Machine-learning estimates, not calculations

With ML-estimated HSE06, we obtain for a Be interstitial next to an extra, interstitial O atom in InGaZnO4 (P2/m) (an ordered alloy) (remark: shallow levels aren't counted) a E(+2/0) − E_VBM of 1.57 eV.